Surrogate-model predictions

Calculations on a NaBiO$_3$(0001) (R-3)/Si(110) (Fd-3m) junction with ML-r2SCAN+rVV10 yield a W$_{sep}$ of 2.86 J/m².
Calculations on Al(001) on Na2O(111) (antifluorite structure) with ML-r2SCAN+rVV10 (remark: this method failed a lab check: a work of adhesion's change between two substrates) yield a W$_{sep}$ of 0.43 J/m².
With ML-r2SCAN+rVV10, we obtain for a Pt(111)/Hf-ended SrHfO$_3$(010) (orthorhombic perovskite structure) stack (remark: this method failed a lab check: a work of adhesion's change between two substrates) a W$_{sep}$ of 1.53 J/m².
Calculations on a NbIr$_3$(100) (Pm-3m)/PdGe(101) (Pnma) junction with ML-r2SCAN+rVV10 yield a W$_{sep}$ of 3.96 J/m².
Calculations on a Pt$_3$Te$_4$(0001) (R-3m)/TaS$_2$(0001) (P6$_3$/mmc) junction with ML-r2SCAN+rVV10 yield a W$_{sep}$ of 0.45 J/m².
Calculations on Fm-3m TiN(100) on Fm-3m Co(110) with ML-r2SCAN+rVV10 yield a W$_{sep}$ of 2.6 J/m².
With ML-r2SCAN+rVV10, we obtain for a Ta$_2$Te$_3$(20-1) (C2/m)/Ge(111) (Fd-3m) junction (remark: this method failed a lab check: work of separation) a W$_{sep}$ of 0.65 J/m².
Calculations on I4/mcm Zr2Si(001) on F-43m CdTe(100) with ML-r2SCAN+rVV10 (remark: this method failed a lab check: work of separation) yield a W$_{sep}$ of 2.34 J/m².